This document contains no calculations or measurements, only machine-learned estimates of what each named method would give. Some random noise has been added.

With the ML-predicted r2SCAN functional, the segregation energy for substitutional B at the interface that Si(111) forms with V3Ge (relaxed from COD 1538974) (remark: an idealized interface) works out to -1.3 eV.
The ML-predicted r2SCAN data give the solute segregation energy (energy with the dopant at its preferred interface site less that with it in the semiconductor) for one Ru atom in an interstitial position in the interfacial region of Pd (fcc)/Si(111) (remark: an idealized interface) as -2.2 eV.
For a substitutional P atom at the Si(110) face beneath a layer of IrSn2 (relaxed from COD 9009019) (remark: an idealized interface), we find the ML-predicted r2SCAN segregation energy (dopant energy at the best interface site minus that inside the semiconductor) to be about -0.7 eV.
Note on As occupying one Si site at an interface site in the Pd/Si(001) stack (remark: an idealized interface): segregation energy (final minus initial energy as the dopant leaves the semiconductor interior for the best interface site) with ML-predicted r2SCAN is -0.6 eV.
The predicted segregation energy per dopant atom for substitutional Se on the Si site at the boundary between Si(111) and a film of ErBi (remark: an idealized interface), using ML-predicted r2SCAN, is -2.5 eV.
The best-site segregation energy for the amorphous Ba0.8La0.2O1.1/Si(001) heterointerface hosting a single Ni interstitial (remark: an idealized interface; a learned potential made the glass), according to ML-predicted r2SCAN, is -1.1 eV.
The short answer is that the ML-predicted r2SCAN solute segregation energy (energy with the dopant at its preferred interface site less that with it in the semiconductor) for an interstitial S atom located at the Si(001)/Cu (fcc) boundary (remark: an idealized interface) is about -1.98 eV.
